Calculated results with some random noise added

| Formula | Space group | Case | Functional | Remark | Result |
|---|---|---|---|---|---|
| germanium | - | (P_Ge + S_Ge) complex | approximate DFT-HSE06 | - | E_bind (neutral defects, isolated defects minus complex) 1.01 eV |
| monoclinic zirconium(IV) oxide | - | (Ta_Zr + Oᵢ) complex | approximate DFT-HSE06 | Ta_Zr–O_i(+1) is lower with its parts further apart | transition level (-1/+1) above Ev 2.81 eV |
| zinc-blende GaP | F-43m | vacancy of P next to interstitial H | approximate DFT-HSE06 | v_P–H_i(-2) can rearrange into a lower defect; v_P–H_i can rearrange into a lower defect | double acceptor level (-2/-1) below Ec 0.67 eV |
| monoclinic HfO2 | P21/c | Si on Hf's site next to interstitial H | approximate DFT-HSE06 | - | E_bind (neutral defects, isolated defects minus complex) 1.41 eV |
| β-trisilicon tetranitride | - | (Mg_Si + P_Si) complex | approximate DFT-HSE06 | - | acceptor level (-1/0) below Ec 4.79 eV |
| 4H-carborundum | - | (B_C + Vac_C) complex | approximate DFT-HSE06 | - | acceptor level (-1/0) below Ec 1.15 eV |
| cubic diamond (carbon) | - | (N_C + Si_C) complex | approximate DFT-HSE06 | - | E_bind (N_C[+1] + Si_C[0] → (N_C-Si_C)[+1], isolated defects minus complex) 1.65 eV |
| ordered Hf₀.₅Zr₀.₅O₂ | Pc, no. 7 | (C_O + Y_Hf) complex, an ordered alloy | approximate DFT-HSE06 | the host may rearrange around C_O–Y_Hf(+5); C_O–Y_Hf(+5) may not be converged; the host may rearrange around C_O–Y_Hf(+3) | transition level (+3/+5) above Ev 2.91 eV |
| sapphire (aluminum(III) oxide) | - | Si_Al | approximate DFT-HSE06 | some electrons of Si_Al(-2) may be the host's own; some electrons of Si_Al(-3) may be the host's own | triple acceptor level (-3/-2) above Ev 7.65 eV |
| gallium mononitride | - | (In_Ga + Vac_Ga) complex | approximate DFT-HSE06 | In_Ga–v_Ga can rearrange into a lower defect | triple acceptor level (-3/-2) above Ev 1.36 eV |
| diamond cubic Si | Fd-3m | Au on Si's site next to interstitial H | approximate DFT-HSE06 | - | E_bind (EF = Ev + Eg/2, isolated defects minus complex) 0.95 eV |
| cubic scandium sesquioxide | Ia3̄, no. 206 | (Al_Sc + Hᵢ) complex | approximate DFT-HSE06 | - | E_bind (Al_Sc[0] + Hᵢ[+1] → (Al_Sc-Hᵢ)[+1], isolated defects minus complex) 0.38 eV |